{"compound": "Ca4TbSnP4O17", "space_group": "P-1, #2", "method": "ML-r²SCAN", "me* [m_0]": 6.3}